Approximate values from a learned model for real and hypothetical materials (not simulated directly)

We ran ML-r²SCANh on Na2PdSe2 (Cmc21) (remark: without LO-TO splitting) and found that its ω_max(Γ) is 249 cm-1. We ran ML-r²SCAN+rVV10 on amorphous Sr–Si–C–N (5 at.% Sr, 57 at.% Si, 15 at.% C and 23 at.% N, density 2.613 g/cm³) (remark: a learned potential made the glass) and found that its Young's modulus is 169 GPa. We ran ML-r2SCAN on Mo-doped Ru at 450 K and found that its free energy change per solute atom on segregation from the bulk to grain boundaries is -0.16 eV. We ran ML-HSE06 on amorphous As69La27Ti4 oxide (remark: a learned potential made the glass) and found that its predicted bandgap energy with band tails included is 4.73 eV. When amorphous Si-B-O-N (cation ratio Si:B = 84:16, N/(N+O) = 0.24) is calculated with ML-r²SCAN+rVV10 (remark: a learned potential made the glass), the energy of formation ΔEf is -2.36 eV/atom. We ran ML-HSE06+SOC on an In₀.₀₆₂₅Ga₀.₉₃₇₅N/In₀.₀₆₂₅Al₀.₉₃₇₅N heterostructure on a (0001) GaN substrate (remark: this method failed a lab check) and found that its valence band offset ΔEv (positive if lower in In₀.₀₆₂₅Al₀.₉₃₇₅N) is 0.60 eV. We ran ML-r²SCAN+rVV10 on the interface between K(110) and Pd₂Si(11−21) (remark: this method failed a lab check) and found that its work of separation is 1.28 J/m². When amorphous Si–Te (22 at.% Si and 78 at.% Te) is calculated with an ML model of a learned potential, the mass density (ρ) is 4.74 g/cm³. When amorphous Si48Hf26Zr26 oxide is calculated with ML-r²SCAN+rVV10 (remark: a learned potential made the glass), the Young's modulus is 91 GPa. When amorphous LaAlTaScOx (La:Al:Ta:Sc = 53:26:15:6) is calculated with ML-r2SCAN (remark: a learned potential made the glass), the DC dielectric constant is 20.2. We ran ML-HSE06 on the Ti₂In₃AgSn₆S₁₆(11-2) surface (C2) (from the bulk band edges) and found that its valence band maximum below the vacuum level is 5.64 eV. When amorphous Te81Mo14Bi5 oxide is calculated with ML-r²SCAN+rVV10 (remark: a learned potential made the glass), the energy of formation ΔEf is -1.30 eV/atom.